Compound & Functional & Remark & Work of separation [J/m²] \\
\hline
Fddd TiGe2(010) on I-42d CuInTe2(001), fit 2 & ML-r2SCAN+rVV10 & this method failed a lab check & 1.22 \\
cubic MgTe$_2$(100) with a rutile IrO$_2$(110) overlayer & ML-r2SCAN+rVV10 & this method failed a lab check & 1.75 \\
P63/mmc Hf(0001) on Cmc21 Zn2PN3(100) & ML-r2SCAN+rVV10 & this method failed a lab check & 2.98 \\
fluorite-type PtIn$_2$(111) with a rhombohedral Bi$_2$Se$_3$(0001) overlayer & ML-r2SCAN+rVV10 & this method failed a lab check & 0.60 \\
cubic BaTe(100) with an orthorhombic Ti$_9$Se$_2$(010) overlayer & ML-r2SCAN+rVV10 & this method failed a lab check & 0.81 \\
cubic Cs$_2$PbCl$_6$(111) with an orthorhombic Nb$_5$B$_6$(010) overlayer & ML-r2SCAN+rVV10 & this method failed a lab check & 2.74 \\
tetragonal Ta$_2$Si(101) with a trigonal Ge$_2$Sb$_2$Te$_5$(0001) overlayer & ML-r2SCAN+rVV10 & this method failed a lab check & 1.82 \\
tetragonal Dy$_2$O$_2$Te(103) with a monoclinic TaAs$_2$(10$\bar{1}$) overlayer & ML-r2SCAN+rVV10 & this method failed a lab check & 0.75 \\
P4/nmm PbClF(001) on Pnma CaZrO3(001) & ML-r2SCAN+rVV10 & this method failed a lab check & 0.84 \\
Fd-3m PrMg2(100) on C2/m GaTe(20-1) & ML-r2SCAN+rVV10 & this method failed a lab check & 1.18 \\
tetragonal SrO$_2$(001) with a trigonal HfS$_2$(0001) overlayer & ML-r2SCAN+rVV10 & this method failed a lab check & 0.33 \\
hexagonal Be(0001) with a cubic AlAs(110) overlayer & ML-r2SCAN+rVV10 & this method failed a lab check & 1.37 \\